Source of all values: a machine-learned model estimating the named method's output, not calculations or measurements. Some random noise has been added.

The surrogate DFT-r2SCAN number for the segregation energy (energy change on moving the dopant from inside the semiconductor to its most stable interface site) of N on the Si sublattice sitting between the LaGe (relaxed from COD 7222537) film and the Si (111) surface (remark: an idealized interface) is -3.03 eV.
The short answer is that the surrogate DFT-HSE06 interstitial binding energy (relative to the existing neutral cluster and a distant neutral interstitial, positive if bound) for the vacancy-centred In3V cluster in diamond-cubic germanium (Fd-3m, cubic) after capturing an extra Ru atom between lattice sites is 2.23 eV.
Surrogate DFT-r2SCAN segregation energy for the P-on-Si substitution where Zr$_{3}$Ga$_{2}$ (relaxed from COD 1522710) meets Si (100) (remark: an idealized interface): -1.2 eV.
The binding energy (positive if they attract) (between neutral defects) for a defect pair of an Al-site vacancy and the Cl interstitial in rhombohedral perovskite LaAlO$_3$, according to surrogate DFT-HSE06, is about 4.2 eV.
Note that the surrogate DFT-r2SCAN dopant segregation energy (positive if the dopant prefers the semiconductor interior to every interface site) for As at a site normally held by Si sitting between the a-SnO$_{2}$ film and the Si (100) surface (remark: an idealized interface; a learned potential made the glass) is -0.63 eV.
With exchange and correlation described by surrogate DFT-HSE06, the binding energy (positive if they attract) (between neutral defects) for a pair made of Sc at an interstitial site and vanadium on the La site in hexagonal lanthanum(III) oxide (P-3m1) is 1.7 eV.
System: V (110) on MgAl$_{2}$O$_{4}$ (001) with O impurities at 1.4e15 cm⁻² where the two meet (remark: this method failed a lab check: a work of adhesion's change between two substrates); functional: surrogate r2SCAN+rVV10; relaxed film-substrate work of separation: 0.53 J m-2.
The surrogate DFT-HSE06 functional places the complex binding energy (energy released on pairing) for neutral defects for vanadium in an interstitial position neighboring a substitutional arsenic impurity in Ge at about 0.8 eV.
[surrogate r2SCAN+rVV10] The work of separation (relaxed separated slabs minus the joined interface, per unit area, with the impurity on its preferred side) for Sn (100)/Pd$_{2}$Si (11$\bar{2}$1) with 1.00 ML of N between film and substrate (remark: this method has passed no lab check, and failed one on pairs that react) is about 0.9 J m-2.
The table lists the surrogate DFT-HSE06 binding energy (positive if they attract) (between neutral defects) for interstitial cobalt neighboring interstitial sulfur (Coᵢ–Sᵢ) in zinc-blende Si₀.₅Ge₀.₅ (alloy with ordered site occupancy) as 1.32 eV.
Next is an interstitial palladium atom complexed with an interstitial chromium atom (Pd_i–Cr_i) in tetragonal strontium titanate (I4/mcm), where surrogate DFT-HSE06 puts the pair binding energy (> 0 is attractive) for neutral pair from neutral constituents at about 1.6 eV.
Within the surrogate DFT-r2SCAN approximation, the relaxed film-substrate work of separation for an interface holding 14.1 C atoms per square nanometre between Pt (111) and Ga-terminated Ti$_{2}$GaC (0001) (remark: not checked against measurements) takes the value about 1.0 J m-2.
What does surrogate r2SCAN+rVV10 give for the relaxed interfacial work of separation of Ag (111)/OsO$_{2}$ (101) with 0.38 ML of Al between film and substrate (remark: this method has passed no lab check, and failed one on pairs that react)? 1.6 J m-2.
With surrogate DFT-HSE06, the binding energy (positive if they attract) (between neutral defects) for Y on Si's site next to Zr on Ge's site in zinc-blende SiGe (F-43m, an ordered alloy) is about 2.98 eV.
The relaxed work of separation for the CuPd (110)/PdCoO$_{2}$ (01$\bar{1}$2) stack with 5.8 atoms of Si per square nanometre between the layers (remark: not checked against measurements), according to surrogate DFT-r2SCAN, is 1.9 J m-2.
